Machine-learning estimates for known or invented materials.

| Formula | Theory | Remark | Hole barrier from the first layer into the second [eV] |
|---|---|---|---|
| Si1−xGex (x = 0.625)–Si1−xGex (x = 0.84375) heterointerface, coherently strained to (001)-oriented Si0.5Ge0.5 | ML-HSE06 with spin–orbit coupling | this method failed a lab check | -0.2 |
| In0.6875Al0.3125As0.75Sb0.25–Cd0.25Mg0.75S0.625Se0.375 heterointerface, coherently strained to (001)-oriented Zn0.5Cd0.5Se | ML-HSE06 with spin–orbit coupling | this method failed a lab check | 2.1 |
| InxGa1−xP (x = 0.3125)–Si1−xGex (x = 0.6875) heterointerface, coherently strained to (001)-oriented GaAs | ML-HSE06 with spin–orbit coupling | this method failed a lab check | -0.7 |
| InxGa1−xAs (x = 0.125)–In0.1875Al0.8125As0.5625Sb0.4375 heterointerface, coherently strained to (001)-oriented In0.25Al0.75As | ML-HSE06 with spin–orbit coupling | this method failed a lab check | -0.1 |
| Al0.5625Ga0.4375As0.1875Sb0.8125–AlxGa1−xSb (x = 0.25) heterointerface, coherently strained to (110)-oriented InP | ML-HSE06 with spin–orbit coupling | this method failed a lab check | -0.3 |
| InAs1−xPx (x = 0.3125)–In0.5Al0.5As0.5625Sb0.4375 heterointerface, coherently strained to (001)-oriented InP | ML-HSE06 with spin–orbit coupling | this method failed a lab check | -0.3 |
| AlAs0.5Sb0.5/AlSb on In0.875Al0.125As(001) | ML-HSE06 with spin–orbit coupling | this method failed a lab check | -0.3 |
| InxGa1−xP (x = 0.3125)–AlxGa1−xAs (x = 0.4375) heterointerface, coherently strained to (001)-oriented In0.5Al0.5P | ML-HSE06 with spin–orbit coupling | this method failed a lab check | -0.2 |